According to ML-DFT-r2SCAN, Rh solute in Al at 650 K has a free energy of segregation to grain boundaries of -0.51 eV.
According to ML-DFT-r2SCAN, the (10-10) surface of Sm5Ge3B (P63/mcm) has a work function of 4.25 eV.
At the ML model of the study of adsorption in HSE06 (starting from r²SCAN's structures) level, a (10-1) slab of Co6Sc (C2/m) shows an adsorption energy of H by HSE06 of -0.78 eV.
According to ML-r²SCAN+U, CdMgMnO6Ti (P63mc) has a mean electron mass of 2.9 m_e.